Surrogate-model predictions

[surrogate r2SCAN+rVV10] tetragonal CuMnAs(100) on top of hexagonal WN(0001): work of separation = 4.09 J m⁻²
[surrogate r2SCAN+rVV10] rhombohedral KErS2(10-14) on top of orthorhombic FeSe2(101): work of separation = 0.67 J m⁻²
[surrogate r2SCAN+rVV10] I41md NbAs(101) on P63/mmc CaIn2P2(0001) (remark: this method failed a lab check: work of separation): work of separation = 1.79 J m⁻²
[surrogate r2SCAN+rVV10] monoclinic Pd5B2(100) on top of rhombohedral B6As(10-11) (remark: this method failed a lab check: work of separation): work of separation = 3.1 J m⁻²
[surrogate r2SCAN+rVV10] hexagonal GaN(11-20) on top of tetragonal ZnGa2S4(100): work of separation = 0.5 J m⁻²
[surrogate r2SCAN+rVV10] trigonal Co2AlSi2(0001) on top of fluorite-type PtIn2(111): work of separation = 1.72 J m⁻²
[surrogate r2SCAN+rVV10] P4/mmm NbRu(101) on F-43m GaN(100) (remark: this method failed a lab check: work of separation): work of separation = 5.02 J m⁻²
[surrogate r2SCAN+rVV10] trigonal BiPO4(0001) on top of hexagonal MnTe(0001): work of separation = 0.84 J m⁻²
[surrogate r2SCAN+rVV10] orthorhombic ZrSi(010) on top of tetragonal Na2HgO2(001) (remark: this method failed a lab check: work of separation): work of separation = 0.4 J m⁻²
[surrogate r2SCAN+rVV10] Pnma Sb2Se3(100) on Pnma SrSnO3(001): work of separation = 0.63 J m⁻²
[surrogate r2SCAN+rVV10] hexagonal Hf3Al3C5(0001) on top of rhombohedral PtTe(0001): work of separation = 1.51 J m⁻²
[surrogate r2SCAN+rVV10] CrSi2-type TaGe2(0001) on top of hexagonal Na3P(10-10) (remark: this method failed a lab check: work of separation): work of separation = 1.08 J m⁻²